Estimated by a model fitted to DFT

We ran ML-r2SCAN+rVV10 on the Ni(111)–Nb₂O₅(110) interface (remark: this method failed a lab check: a work of adhesion's change between two substrates) and found that its interface separation energy is 1.3 J m⁻².

We ran ML-r2SCAN+rVV10 on orthorhombic NaMgF₃(010) with a hexagonal Lu(10-10) overlayer (remark: this method failed a lab check: work of separation) and found that its work of separation per unit area is 0.96 J m⁻².

We ran ML-r2SCAN+rVV10 on cubic NaI(100) with a cubic Co(111) overlayer (remark: this method failed a lab check: work of separation) and found that its work of separation per unit area is 0.63 J m⁻².

We ran ML-r2SCAN+rVV10 on cubic SrZrO₃(100) with an orthorhombic V₃B₄(112) overlayer (remark: this method failed a lab check: work of separation) and found that its work of separation per unit area is 1.39 J m⁻².

When Ag(111) on V-ended V3Si(001) (A15 structure) is calculated with ML-r2SCAN+rVV10 (remark: this method has passed no lab check, and failed one on pairs that react), the interface separation energy is 2.3 J m⁻².

When tetragonal Sr₄As₂O(001) with an orthorhombic Sr₂SnS₄(010) overlayer is calculated with ML-r2SCAN+rVV10, the work of separation per unit area is 0.79 J m⁻².

When cubic MgSc₂S₄(100) with a cubic SmRh(100) overlayer is calculated with ML-r2SCAN+rVV10 (remark: this method failed a lab check: work of separation), the work of separation per unit area is 2.01 J m⁻².

We ran ML-r2SCAN+rVV10 on orthorhombic PtSi(100) with a cubic ThN(100) overlayer and found that its work of separation per unit area is 3.03 J m⁻².

When Fm-3m Co(111) on Fd-3m MgCu2(111) is calculated with ML-r2SCAN+rVV10, the work of separation per unit area is 3.61 J m⁻².

When Im-3m Ta(111) on Fm-3m ThO2(111) is calculated with ML-r2SCAN+rVV10 (remark: this method failed a lab check: work of separation), the work of separation per unit area is 1.88 J m⁻².

When TiSi₂(010) [Fddd] with an orthorhombic CuTe(001) overlayer is calculated with ML-r2SCAN+rVV10, the work of separation per unit area is 0.71 J m⁻².

When hexagonal NaO(10-10) with a cubic Co(100) overlayer is calculated with ML-r2SCAN+rVV10 (remark: this method failed a lab check: work of separation), the work of separation per unit area is 1.83 J m⁻².

When the Pt₃Sn(111)–LiGaO₂(010) interface is calculated with ML-r2SCAN+rVV10 (remark: this method failed a lab check: a work of adhesion's change between two substrates), the interface separation energy is 1.41 J m⁻².

We ran ML-r2SCAN+rVV10 on rhombohedral TlSbTe₂(01-12) with a TaN(10-10) [P-6m2] overlayer (remark: this method failed a lab check: work of separation) and found that its work of separation per unit area is 0.46 J m⁻².

When cubic GeTe(111) with a rhombohedral BaTiF₆(10-10) overlayer is calculated with ML-r2SCAN+rVV10, the work of separation per unit area is 0.29 J m⁻².

We ran ML-r2SCAN+rVV10 on trigonal Li₂CeP₂(0001) with a tetragonal Ti₅Te₄(100) overlayer (remark: this method failed a lab check: work of separation) and found that its work of separation per unit area is 0.27 J m⁻².

We ran ML-r2SCAN+rVV10 on Fm-3m Au(111) on P21212 Pd7Se4(010) and found that its work of separation per unit area is 1.96 J m⁻².

We ran ML-r2SCAN+rVV10 on the Ir(001)–La₂SiO₅(−101) interface (remark: this method failed a lab check: a work of adhesion's change between two substrates) and found that its interface separation energy is 1.28 J m⁻².

We ran ML-r2SCAN+rVV10 on cubic SmRh(110) with a cubic TbAs(100) overlayer and found that its work of separation per unit area is 1.74 J m⁻².

When cubic Ni₃Si(100) with a rhombohedral PdCoO₂(0001) overlayer is calculated with ML-r2SCAN+rVV10, the work of separation per unit area is 5.35 J m⁻².

When cubic MgAu(110) with a tetragonal Hf₃Ge₂(111) overlayer is calculated with ML-r2SCAN+rVV10, the work of separation per unit area is 2.35 J m⁻².

When Pnma Co2Si(100) on C2/m NbTe2(10-1) is calculated with ML-r2SCAN+rVV10, the work of separation per unit area is 2.25 J m⁻².

When Pt(001) on NaCl(001) (rock salt structure) is calculated with ML-r2SCAN+rVV10 (remark: this method failed a lab check: a work of adhesion's change between two substrates), the interface separation energy is 0.59 J m⁻².

We ran ML-r2SCAN+rVV10 on trigonal TiSe₂(0001) with an orthorhombic Nb₂C(100) overlayer and found that its work of separation per unit area is 2.19 J m⁻².

When hexagonal RhTe(10-10) with a hexagonal NbAu₂(11-20) overlayer is calculated with ML-r2SCAN+rVV10, the work of separation per unit area is 2.22 J m⁻².

We ran ML-r2SCAN+rVV10 on cubic NaH(100) with a tetragonal InBi(001) overlayer (remark: this method failed a lab check: work of separation) and found that its work of separation per unit area is 0.31 J m⁻².

We ran ML-r2SCAN+rVV10 on TiN(001) on TiB(101) (FeB structure) (remark: this method has passed no lab check, and failed one on pairs that react) and found that its interface separation energy is 2.57 J m⁻².

We ran ML-r2SCAN+rVV10 on orthorhombic BeSiN₂(100) with a TiSi₂(001) [Fddd] overlayer (remark: this method failed a lab check: work of separation) and found that its work of separation per unit area is 2.68 J m⁻².

When R-3m Sr3P2O8(0001) on F-43m AgI(111)B is calculated with ML-r2SCAN+rVV10, the work of separation per unit area is 0.29 J m⁻².

We ran ML-r2SCAN+rVV10 on P6/mmm TiB2(0001) on P63/mmc WB2(0001) and found that its work of separation per unit area is 8.44 J m⁻².

We ran ML-r2SCAN+rVV10 on the Y(0001)–MgF₂(101) interface (remark: this method failed a lab check: a work of adhesion's change between two substrates) and found that its interface separation energy is 0.9 J m⁻².

When tetragonal Bi₂O₂Se(112) with a cubic Cu(110) overlayer is calculated with ML-r2SCAN+rVV10 (remark: this method failed a lab check: work of separation), the work of separation per unit area is 1.32 J m⁻².